{"formula": "Mg3Al2Si6O18", "sg": "Cccm", "case": "W on Al's site", "xc": "ML-r2SCAN with HSE06 band edges", "remark": "further charges may be stable", "(0/-1) thermodynamic transition level above the valence band edge [eV]": 6.01}
{"formula": "Ti3ZnAl3Si2", "sg": "P-62m", "xc": "ML-r2SCAN", "plasma energy ħω_p [eV]": 2.35}